SrZr2O5 (space group P-3, no. 147)
functional: ML-DFT-r2SCAN
remark: without LO-TO splitting
highest zone-center phonon: 751 cm⁻¹

Hf2Ga2C (space group P63/mmc), (10-10) surface
functional: ML-DFT-r2SCAN
work function: 3.82 eV

CuCrHfSe4 (space group Imma)
functional: ML-r2SCANh
predicted band gap: 0.79 eV

amorphous Ta0.8Tm0.2O2.3 on monolayer WS2
functional: ML-r2SCAN with hybrid band edges
remark: a learned potential made the glass; this method failed a lab check; 4f levels left out
electron barrier: 0.96 eV

a-Y0.6Si0.4O1.46N0.16 on top of GaN
functional: ML-r2SCAN with hybrid band edges
remark: a learned potential made the glass; this method failed a lab check
electron barrier: 2.30 eV

AlP0.5As0.5/GaAs interface grown on In0.5625Ga0.4375P(001)
functional: ML-HSE06+SOC
remark: this method failed a lab check
hole barrier from the first layer into the second: -0.73 eV

Li3Cu3Ag (space group P-6m2, no. 187)
functional: ML-DFT-r2SCAN
plasma frequency: 6.43 eV

C18H36B20Fe2 (space group P-1)
functional: ML-r2SCAN+rVV10
predicted band gap: 2.39 eV

La4Y8Se2SO15 (space group P21/c, no. 14)
functional: ML-DFT-r2SCAN
mean lattice thermal conductivity with one isotope of each element at 300 K by the Boltzmann equation in r2SCAN: 3.07 W/(m K)

amorphous cobalt-gallium-zirconium (52 at.% Co, 32 at.% Ga and 16 at.% Zr)
functional: ML-DFT-r2SCAN
remark: a learned potential made the glass
formation energy: -0.15 eV/atom

R-3m NaInSe2(10-14) on P63/mmc Hf(10-11)
functional: ML-r2SCAN+rVV10
remark: this method failed a lab check
work of separation: 2.45 J/m²

Co3Au8(10-1) slab (space group C2/c, no. 15)
functional: ML-DFT-r2SCAN
adsorption energy of F by r2SCAN: -0.12 eV

ScPd2Ga on Si(001), with segregated Sb
functional: ML-DFT-r2SCAN
interface energy: 0.60 J/m²

amorphous Zr34.9O56N9.1
functional: ML-r2SCAN with HSE06's shift
remark: a learned potential made the glass; this method failed a lab check
predicted Tauc gap: 3.81 eV

SmSeF(001) slab (space group P4/nmm, no. 129), from the bulk band edges
functional: ML-DFT-HSE06
remark: 4f levels left out
ionization energy: 6.74 eV

BaSrTa2O7 (space group Immm, no. 71)
functional: ML-DFT-r2SCAN
static dielectric constant: 47.7